ML-r2SCAN+D4 gives Na2LiScCl6 [No. 146] a modulus of rigidity of 11.2 GPa.
ML-r²SCAN gives a Pt2Ga3 contact to Si(111), with segregated Cl an interfacial energy σ of 0.28 J m-2.
ML-r²SCAN predicts that Li2SrF4 [No. 148] has an ε_∞ of 1.97.
ML-r2SCAN+rVV10 predicts that non-crystalline Hf0.58O0.24Si0.18 (remark: a learned potential made the glass) has an elastic modulus of 148 GPa.